Within ML-r²SCAN, orthorhombic Al5 Ba1 Ge1 Pd1 (space group Fmmm) is found to have a lowest volume plasmon energy Ep of 13.3 eV.

tetragonal Ga2 In2 Tc15 V4 W15 (space group P4/mmm) was studied in ML-r²SCAN, where its predicted Eg^SOC equals 0.00 eV.

Within ML-r²SCAN, Y4Ge3O12 (space group P-1) is found to have a vibrational energy at 0 K of 69.6 meV atom⁻¹.

hexagonal intermetallic Pr2Al3Ag2 (space group P6_3/mmc) was studied in ML-r²SCAN, where its longitudinal wave speed cL equals 4.62 km/s.